These calculated values have been blurred a little, so none is exact.

With the approximate r²SCAN (Ansatz, relaxing) functional, the E_seg per defect for the Σ7 (111) Cu twist grain boundary with V_Cu at the roomy site works out to about -0.48 eV.
In the approximate r2SCAN meta-GGA description of the Mo Σ5(310) grain boundary co-doped with one C atom in each of voids 1 and 2 and one O atom in place of Mo at the compressed site, the E_seg per defect is about -1.17 eV.
Going by approximate r²SCAN (Ansatz, on a learned potential's structure, grain ang: 14, mesh ang: 32, relaxed ang: 10), the E_seg per defect for a Σ7(123) grain boundary in Mo with a vacancy at the compressed site (2× supercell) should be about -1.53 eV.
Applied to the W Σ13(510) GB (2× supercell) with interstitial S at site 3 and substitutional S at the compressed site, approximate r²SCAN (VASP, on a learned potential's structure, cutoff ev: 450, mesh ang: 32, semicore: True) gives the E_seg per defect as about -2.0 eV.
Note that the approximate r2SCAN meta-GGA E_seg per defect for a Σ5(310) grain boundary in Mo with C in hole 1 is -2.46 eV.
Estimated E_seg per defect for the W Σ13(134) GB with interstitial H at site 2 (approximate HSE06 (Ansatz, on a learned potential's structure, mesh ang: 24)): about -0.8 eV.
Applied to the Rh Σ13(134) GB with interstitial F at site 2, approximate r2SCAN meta-GGA gives the E_seg per defect as about -3.01 eV.
For the E_seg per defect of W Σ9(114) GB + V_W (loose site), approximate r2SCAN meta-GGA yields about -3.63 eV.
In this work, the E_seg per defect for a Σ5(210) grain boundary in Cu with O at interstitial site 1 (2-fold supercell) at the approximate LDA (VASP, on a learned potential's structure) level is -1.61 eV.
In the approximate r2SCAN meta-GGA description of a Σ3(111) grain boundary in Mo with N for its roomy atom, the E_seg per defect is about -2.37 eV.
Q: What is the approximate r2SCAN meta-GGA E_seg per defect for a Σ3(112) rhodium boundary with one Cl atom inserted in cavity 1 and another in cavity 3? A: about -2.2 eV.
Based on approximate LDA (VASP), the E_seg per defect for a Σ19(331) grain boundary in Co with F for its roomy atom is estimated at -2.25 eV.
The entry for the second structural variant of the Σ9(114) W boundary with Cl segregated to the spacious substitutional site records the approximate r²SCAN (VASP, on a learned potential's structure, cutoff ev: 450, mesh ang: 32, semicore: True) E_seg per defect as about -2.52 eV.
Estimated E_seg per defect for a Σ7 (123) boundary in molybdenum with sulfur occupying interstitial position 1 (approximate LDA (VASP, on a learned potential's structure, mesh ang: 32)): -2.66 eV.
